Estimates, from a fitted model

ML-estimated forbidden gap [electron volts]
orthorhombic SiAs1.25Pt0.75 [No. 55] | 0.66
tetragonal AgGa0.62In0.38S2 [No. 122] | 2.31
Ag0.35Ba0.02Co0.98O2 | 0.54
Ba4Ti3O9Cl2 | 3.62
orthorhombic TaRuO4 [No. 33] | 1.05
orthorhombic La2ClFO3 [No. 65] | 3.83
NaTePdO | 0.58
LiScTe2 | 1.16
BaZnTeF | 2.19
Cd0.36Hg0.64Se | 0.59
RbZnBr3 | 4.93
RbBaCO3F | 6.24
Dy0.5Ho2.5Cr2Ga3O12 | 3.30
Sr3AlSe4Cl | 3.56
SrYb2Se4 | 1.81
Mn0.9Cu0.1S | 2.46